Estimates from a network trained on simulations for real and hypothetical materials

Task: estimate the ML-r2SCAN+rVV10 result for Br8 Cu1 Ge1 K2 Li1 (P4mm).
Answer: me* 0.45 m_0